Approximate values from a learned model (not simulated directly):

ML-r2SCAN+rVV10 predicts that amorphous La66H34 at 1.704 g/cm³ (remark: a learned potential made the glass) has an elastic modulus of 31.6 GPa. ML-r2SCAN+rVV10 gives amorphous Zn58In32Al10 oxide (remark: a learned potential made the glass) an elastic modulus of 100 GPa. ML-r2SCAN+rVV10 predicts that amorphous Hf78Al22 oxynitride with 32% N (remark: a learned potential made the glass) has an elastic modulus of 165 GPa. ML-r2SCAN+rVV10 gives amorphous Te56La28Zn16 oxide (remark: a learned potential made the glass) an elastic modulus of 48.7 GPa.